Estimates, from a fitted model

Columns: ML-estimated lattice constant a [Å]; ML-estimated elastic modulus [GPa]; ML-estimated thermal conductivity [W/mK]; ML-estimated rigidity modulus [GPa]
Re0.47Pt0.53 (P63/mmc), 2.759, 440, 46.0, 172
Gd2CdO6 (P321), 6.89, 119, 2.84, 45.8
TbBiSe2O (P4/nmm), 4.044, 77, 1.46, 29.6
Al67Cu11W22 (I4/mmm), 3.671, 227, 21.0, 95
V1.1Se0.2Te1.8 (P-3m1), 4.055, 45.6, 1.53, 17.7
RhV6Al6 (P6/mmm), 4.608, 221, 8.7, 91
DySnSi (P63mc), 4.235, 109, 20.7, 43.2
HfSbIr2 (I4/mmm), 4.757, 206, 16.4, 77
Ir0.82Co0.18O2 (P42/mnm), 4.805, 238, 55, 88
GdPr3(CoP)8 (I4/mmm), 3.972, 182, 12.5, 73
Rb2NaMn(CW)6 (Fm-3m), 7.42, 144, 8.5, 58
ZnWN2 (P63/mmc), 2.839, 326, 17.2, 132
Tm0.2Tb1.8Cr17Ru1.77 (R-3m), 7.42, 190, 10.0, 74
Sc4CoH6 (R-3c), 7.29, 140, 8.4, 55
Mo4.1Re0.9Si3 (I4/mcm), 9.27, 320, 13.6, 123
La3SnI3 (I4132), 12.35, 42.8, 0.60, 16.1
V3Ga2 (P4/mbm), 8.45, 215, 9.5, 86
Cs3O12PrS3 (R3c), 10.56, 32.1, 0.89, 13.0
Pt2.5Ga0.5Ni2 (P-3m1), 3.625, 203, 54, 75
Ca3CdO (Pm-3m), 4.766, 71, 14.6, 28.4
TbCo2F2 (P6/mmm), 4.104, 130, 10.2, 49.4
Rb0.9Ir0.1 (Im-3m), 8.55, 3.01, 24.0, 1.17
Zn2PtSe4 (Fd-3m), 9.68, 66, 1.67, 25.7
Ba3Hf2SnO9 (P-3m1), 5.689, 247, 4.36, 101